Predictions of a model fitted to DFT for possibly hypothetical materials:

1. MgSiP₂ (1 0 1) [I4̄2d], from the bulk band edges: ML-HSE06 hybrid DFT ionization potential (IP) 5.22 eV
2. Fr4Ru(NO2)6 [R-3], (3-1-21) surface, from the bulk band edges: ML-r2SCAN meta-GGA ionization potential (IP) 4.87 eV
3. N₄C (0001) [R3̄m], from the bulk band edges: ML-HSE06 hybrid DFT ionization potential (IP) 7.64 eV
4. LaAs [F-43m], (100) surface, from the bulk band edges: ML-HSE06 hybrid DFT ionization potential (IP) 4.40 eV
5. CuP₁₀ (1̄ 1 1) [P1̄], from the bulk band edges: ML-HSE06 hybrid DFT ionization potential (IP) 5.47 eV
6. SrSc₂Si₃O₁₀ (1 1 1̄) [P2₁/m], from the bulk band edges: ML-r2SCAN meta-GGA ionization potential (IP) 7.32 eV
7. CsZn(SCl₄)F (1 3 0) [C2/c], from the bulk band edges: ML-HSE06 hybrid DFT ionization potential (IP) 7.28 eV
8. ErSi3N5 [P212121], (010) surface, from the bulk band edges: ML-HSE06 hybrid DFT (remark: 4f levels left out) ionization potential (IP) 6.02 eV
9. Y₃Mn₂Sb₃O₁₄ (011̄2) [R3̄m], from the bulk band edges: ML-HSE06 hybrid DFT ionization potential (IP) 5.13 eV
10. YFeO₄ (0 1 0) [P2/c], from the bulk band edges: ML-r²SCAN+U ionization potential (IP) 7.15 eV
11. CaDy2CuO5 [Immm], (010) surface, from the bulk band edges: ML-HSE06 hybrid DFT (remark: 4f levels left out) ionization potential (IP) 6.65 eV
12. ScGeSbO₆ (112̄0) [P3̄1c], from the bulk band edges: ML-HSE06 hybrid DFT ionization potential (IP) 8.97 eV
13. Mg₂In₂O₂S₃ (2 0 1̄) [C2/m], from the bulk band edges: ML-HSE06 hybrid DFT ionization potential (IP) 6.60 eV
14. LaTcO₄ (1 0 0) [P2₁/c], from the bulk band edges: ML-r2SCAN meta-GGA ionization potential (IP) 4.47 eV
15. Rb₂Cr₂UO₁₀ (0 0 1) [P1̄], from the bulk band edges: ML-HSE06 hybrid DFT ionization potential (IP) 7.89 eV
16. MgGa₂Te₄ (1 1 0) [I4̄], from the bulk band edges: ML-r2SCAN meta-GGA ionization potential (IP) 5.84 eV
17. Sr₃CaTi₄O₁₂ (1 2 0) [Aea2], from the bulk band edges: ML-HSE06 hybrid DFT ionization potential (IP) 7.03 eV
18. Ba₂MgSe₃ (1 1 1) [Pnma], from the bulk band edges: ML-HSE06 hybrid DFT ionization potential (IP) 4.73 eV
19. MoSb₂F₁₂ (1 1 0) [Imm2], from the bulk band edges: ML-HSE06 hybrid DFT ionization potential (IP) 9.37 eV
20. ZnCdTe₂ (1 1 0) [Pmc2₁], from the bulk band edges: ML-HSE06 hybrid DFT ionization potential (IP) 5.66 eV
21. SrV(BO₄)₂ (1 0 0) [C2], from the bulk band edges: ML-HSE06 hybrid DFT ionization potential (IP) 8.28 eV
22. LaPdAsO₆ (0001) [P3̄1c], from the bulk band edges: ML-HSE06 hybrid DFT ionization potential (IP) 4.98 eV
23. SrCr₂O₇ (2 1 0) [P4₂/nmc], from the bulk band edges: ML-HSE06 hybrid DFT ionization potential (IP) 9.17 eV
24. NH4BeNbO4 [Pna21], (110) surface, from the bulk band edges: ML-HSE06 hybrid DFT ionization potential (IP) 7.55 eV
25. Ba₂TeS (0 0 1) [I4̄2d], from the bulk band edges: ML-HSE06 hybrid DFT ionization potential (IP) 4.75 eV
26. Mg₁₅Ni₁₄O₃₂ (101̄1) [R32], from the bulk band edges: ML-HSE06 hybrid DFT ionization potential (IP) 5.68 eV
27. SbS₂ (3 1 0) [C2/m], from the bulk band edges: ML-HSE06 hybrid DFT ionization potential (IP) 5.57 eV
28. SrHfS₃ (0 0 1) [Pnma], from the bulk band edges: ML-HSE06 hybrid DFT ionization potential (IP) 6.60 eV
29. SrSeO₃ (1 1̄ 1) [P1], from the bulk band edges: ML-r2SCAN meta-GGA ionization potential (IP) 6.27 eV
30. Rb₃Y₃Mo₆WO₂₇ (1 1 3̄) [Pm], from the bulk band edges: ML-r2SCAN meta-GGA ionization potential (IP) 7.71 eV
31. Sr3Al3NbGe2O14 [P321], (10-10) surface, from the bulk band edges: ML-HSE06 hybrid DFT ionization potential (IP) 8.04 eV
32. TiLa2VO6 [P21/c], (10-1) surface, from the bulk band edges: ML-r²SCAN+U ionization potential (IP) 3.15 eV